# Output of a DFT surrogate for known or invented materials (not calculations)

| formula | space group | method | R at λ = 633 nm [%] |
|---|---|---|---|
| YbBr | R-3m, No. 166 | ML-r2SCAN+rVV10 | 24.2 |
| Co2TbP2 | I4/mmm, No. 139 | ML-r2SCAN meta-GGA | 47.2 |
| CuNi2Ta3 | P4/mmm, No. 123 | ML-r2SCAN meta-GGA | 58.9 |
| Mn6LaGe6 | P6/mmm, No. 191 | ML-r2SCAN meta-GGA | 53.8 |